A fitted model's guesses for real and hypothetical materials (not simulated directly):

ML-r2SCAN with HSE06 band edges predicts that a VP contact to Si (111) (remark: this method failed a lab check) has a Schottky barrier to the conduction band of 0.5 eV. ML-DFT-r2SCAN predicts that a neutral N vacancy in La4Ta2NbVN10 (P4mm) (N-rich) has an E$_f$ of 1.9 eV.